Surrogate-model predictions

Compound & Theory & Remark & Work of separation [J/m²] \\
\hline
Fm$\bar{3}$m PmPo(100)/R$\bar{3}$c LaAlO$_{3}$(10$\bar{1}$4) & ML-r2SCAN+rVV10 & this method failed a lab check: work of separation & 1.28 \\
Im-3m Fe(111) on R-3m Th3N4(01-15) & ML-r2SCAN+rVV10 & this method failed a lab check: work of separation & 2.49 \\
P21/c Pb2O3(10-1) on P-4m2 AlInAs2(100) [zincblende (110)] & ML-r2SCAN+rVV10 & - & 2.18 \\
Fm$\bar{3}$m Co(110)/I$\bar{4}$3d Cu$_{15}$Si$_{4}$(110) & ML-r2SCAN+rVV10 & - & 3.96 \\
P$\bar{4}$2m AgIn$_{5}$Se$_{8}$(001)/C2/c Ba$_{2}$ZnO$_{3}$(001) & ML-r2SCAN+rVV10 & - & 0.7 \\
P$\bar{3}$m1 Co$_{2}$AlSi$_{2}$(0001)/Pm$\bar{3}$n V$_{3}$Ge(100) & ML-r2SCAN+rVV10 & - & 3.86 \\
F-43m GaSb(100) on Pnnm OsP2(101) & ML-r2SCAN+rVV10 & - & 1.78 \\
I4/mmm In(001)/P4/mmm CoPt(101) & ML-r2SCAN+rVV10 & - & 2.41 \\
P2$_{1}$/c Ca$_{3}$WO$_{6}$(10$\bar{1}$)/P31c Ge$_{3}$N$_{4}$(10$\bar{1}$0) & ML-r2SCAN+rVV10 & - & 2.29 \\
R$\bar{3}$m Bi$_{4}$Se$_{3}$(0001)/R$\bar{3}$ BiI$_{3}$(01$\bar{1}$2) & ML-r2SCAN+rVV10 & this method failed a lab check: work of separation & 0.25 \\
Pnma Co2Si(001) on Pm-3m VTc(111) & ML-r2SCAN+rVV10 & - & 5.21 \\
C2/m Ni$_{3}$Sn$_{4}$(001)/Pnma SrNbO$_{3}$(010) & ML-r2SCAN+rVV10 & - & 1.74 \\
P4/mmm FePt(101) on R-3m BaTiF6(11-20) & ML-r2SCAN+rVV10 & this method failed a lab check: work of separation & 0.47 \\
P3121 GeO2(10-11) on R-3 CrGeTe3(0001) & ML-r2SCAN+rVV10 & - & 0.35 \\
Pm$\bar{3}$m Ti$_{3}$AlC(110)/P4$_{2}$/mnm CoGa$_{3}$(100) & ML-r2SCAN+rVV10 & - & 3.96 \\
Cmcm ZrSi$_{2}$(010)/F$\bar{4}$3m ZnSe(100) & ML-r2SCAN+rVV10 & this method failed a lab check: work of separation & 1.77 \\
Fm$\bar{3}$m Rh$_{2}$P(100)/Cmc2$_{1}$ Sr$_{2}$Nb$_{2}$O$_{7}$(010) & ML-r2SCAN+rVV10 & this method failed a lab check: work of separation & 1.18 \\
C2/m As$_{2}$Te$_{3}$(100)/R$\bar{3}$m LaCuO$_{2}$(11$\bar{2}$0) & ML-r2SCAN+rVV10 & - & 0.29 \\
Pm$\bar{3}$m TbMg(110)/P$\bar{6}$m2 NbN(10$\bar{1}$0) & ML-r2SCAN+rVV10 & - & 2.94 \\
Pm$\bar{3}$m AuZn(111)/Fm$\bar{3}$m BaO(100) & ML-r2SCAN+rVV10 & this method failed a lab check: work of separation & 1.13 \\
P$\bar{3}$m1 Ag$_{2}$BaS$_{2}$(10$\bar{1}$1)/Pnma BeAl$_{2}$O$_{4}$(100) & ML-r2SCAN+rVV10 & - & 1.34 \\
Pm$\bar{3}$m LaPd$_{3}$(110)/P2$_{1}$/m Pt$_{6}$Si$_{5}$(001) & ML-r2SCAN+rVV10 & - & 3.42 \\
La(111)/anatase-type TiO$_{2}$(101) & ML-r2SCAN+rVV10 & this method failed a lab check: a work of adhesion's change between two substrates & 2 \\
Pnma Ni$_{2}$Ge(001)/Fm$\bar{3}$m Ca(111) & ML-r2SCAN+rVV10 & - & 2.77 \\
C2/m AlNbO$_{4}$(110)/F$\bar{4}$3m TaRuSb(110) & ML-r2SCAN+rVV10 & - & 1.66 \\
Fm$\bar{3}$m Pd(110)/P4/mbm Nb$_{3}$B$_{2}$(100) & ML-r2SCAN+rVV10 & - & 5.55 \\
Fd$\bar{3}$m HfMo$_{2}$(111)/Pnma Sr$_{2}$Si(100) & ML-r2SCAN+rVV10 & this method failed a lab check: work of separation & 2.13 \\
P6$_{3}$/mmc Pm(0001)/Pm$\bar{3}$m ScAl$_{3}$(111) & ML-r2SCAN+rVV10 & - & 2.32 \\
Fm$\bar{3}$m Co$_{2}$MnSi(111)/Pm$\bar{3}$m FeCo(110) & ML-r2SCAN+rVV10 & - & 4.38 \\
P63/mmc Re(0001) on P63/mmc Hf2S(10-12) & ML-r2SCAN+rVV10 & - & 4.07 \\
P6$_{3}$/mmc Nb$_{2}$AlC(0001)/Fm$\bar{3}$m SrO(100) & ML-r2SCAN+rVV10 & this method failed a lab check: work of separation & 1.18 \\
Pnma Cr3C2(101) on R-3m SnSb2Te4(0001) & ML-r2SCAN+rVV10 & this method failed a lab check: work of separation & 1.71 \\